At the ML-r²SCAN + SOC level, Sn2CdZnTl4S8 [Pbca] shows a r2SCAN gap with the coupling of 1.36 eV.